Machine-learning estimates, not calculations

sphalerite zinc(II) selenide, C-Y pair (C_Zn–Y_Zn)
functional: ML-estimated HSE
remark: shallow levels aren't counted
transition level (+/3+) above Ev: 0.88 eV

hexagonal lanthanum(III) oxide, Re-Ti pair (Re_La–Ti_La)
functional: ML-predicted HSE
remark: shallow levels aren't counted
double acceptor level (2−/−) above Ev: 4.59 eV

monoclinic zirconium oxide, Re-Cl pair (Re_Zr–Cl_i)
functional: ML-HSE
remark: shallow levels aren't counted
double donor level (+/2+) above Ev: 2.75 eV

beta-Si3N4 [P63/m], Cd on Si's site next to Nb on Si's site
functional: estimated HSE
remark: shallow levels aren't counted
double acceptor level (2−/−) above Ev: 4.37 eV

monoclinic ordered Hf0.5Zr0.5O2 [Pc], Ag-Ge pair (Ag_Zr–Ge_Hf), atomically ordered alloy
functional: ML-estimated HSE
remark: shallow levels aren't counted
double acceptor level (2−/−) above Ev: 1.66 eV

diamond cubic silicon, Au-Cl pair (Au_Si–Cl_i)
functional: ML-estimated HSE
remark: shallow levels aren't counted
donor level (0/+) above Ev: 0.28 eV

wurtzite gallium(III) nitride, O-Fe pair (O_N–Fe_i)
functional: ML-HSE
remark: shallow levels aren't counted
double donor level (+/2+) above Ev: 1.93 eV

2H-tungsten diselenide, S-Zn pair (S_Se–Zn_W)
functional: ML-predicted HSE
remark: shallow levels aren't counted
triple acceptor level (3−/2−) above Ev: 1.21 eV

sapphire (aluminium oxide), W-Zr pair (W_Al–Zr_Al)
functional: ML-estimated HSE
remark: shallow levels aren't counted
double donor level (+/2+) above Ev: 4.57 eV

monoclinic hafnium dioxide [P21/c], Ba-Na pair (Ba_Hf–Na_Hf)
functional: ML-estimated HSE
remark: shallow levels aren't counted
acceptor level (−/0) above Ev: 0.9 eV

monoclinic IGZO [P2/m], Li-Mg pair (Li_Zn–Mg_Ga), atomically ordered alloy
functional: ML-estimated HSE
remark: shallow levels aren't counted
donor level (0/+) above Ev: 0.26 eV

bixbyite yttrium(III) oxide, Cl-Ni pair (Cl_O–Ni_i)
functional: ML-estimated HSE
remark: shallow levels aren't counted
double acceptor level (2−/−) above Ev: 5.61 eV

4H-SiC [P63mc], Be on Si's site next to N on Si's site
functional: ML-estimated HSE
remark: shallow levels aren't counted
double acceptor level (2−/−) above Ev: 2.95 eV

argutite (germanium oxide), Cd-P pair (Cd_Ge–P_Ge)
functional: ML-HSE
remark: shallow levels aren't counted
donor level (0/+) above Ev: 0.51 eV

2H-tungsten disulphide [P63/mmc], Be-W pair (Be_W–W_i)
functional: ML-predicted HSE
remark: shallow levels aren't counted
donor level (0/+) above Ev: 0.01 eV

rhombohedral lanthanum aluminum oxide, Al-Ge pair (Al_O–Ge_Al)
functional: ML-estimated HSE
remark: shallow levels aren't counted
acceptor level (−/0) above Ev: 4.84 eV

cubic scandium(III) oxide [Ia-3], S-vacancy pair (S_O–Va_Sc)
functional: estimated HSE
remark: shallow levels aren't counted
transition level (−/+) above Ev: 2.38 eV

β-gallia, Ni-H pair (Ni_Ga–H_i)
functional: ML-predicted HSE
remark: shallow levels aren't counted
double donor level (+/2+) above Ev: 0.59 eV

wurtzite AlN [P63mc], Ag on Al's site next to Ta on Al's site
functional: ML-predicted HSE
remark: shallow levels aren't counted
double donor level (+/2+) above Ev: 0.28 eV

bixbyite In2O3 [Ia-3], Ge on In's site next to Na on In's site
functional: ML-predicted HSE
remark: shallow levels aren't counted
donor level (0/+) above Ev: 0.58 eV

low quartz (silicon dioxide), Ca-Mg pair (Ca_Si–Mg_Si)
functional: estimated HSE
remark: shallow levels aren't counted
transition level (4−/2−) above Ev: 5.03 eV

zinc-blende gallium(III) arsenide, Nb-Re pair (Nb_Ga–Re_Ga)
functional: estimated HSE
remark: shallow levels aren't counted
acceptor level (−/0) above Ev: 1.26 eV

diamond (carbon), P-Sb pair (P_C–Sb_C)
functional: ML-predicted HSE
remark: shallow levels aren't counted
double donor level (+/2+) above Ev: 2.98 eV